Calculated results with some random noise added

With approximate HSE06, we obtain for the hafnium-hafnium pair (Hf_Al–Hf_Al) in alpha-Al₂O₃ (R3̄c, no. 167) a charge-state transition level (2-/-) referenced to the VBM of 7.69 eV.